- Mg₀.₆₁Hf₀.₂₅Si₀.₁₄O₀.₅₅₆N₀.₅₅₆ glass: ML-r2SCAN with HSE06's shift (remark: a learned potential made the glass; this method failed a lab check) predicted optical band gap (Tauc) 3.70 eV